Zn–Ga–Mg–Al–O glass (25.1 at.% Zn, 8.8 at.% Ga, 7.4 at.% Mg, 5.1 at.% Al and 53.5 at.% O)
functional: ML-r2SCAN+rVV10
remark: a learned potential made the glass
density: 4.75 g/cm³